Machine-learning estimates, not calculations

crystal & theory & W$_{sep}$ [J/m2] \\
\hline
Ag(110) (Fm$\bar{3}$m)/Ta$_{2}$N(10$\bar{1}$0) (P$\bar{3}$1m) stack & ML-predicted r2SCAN+rVV10 & 2.4 \\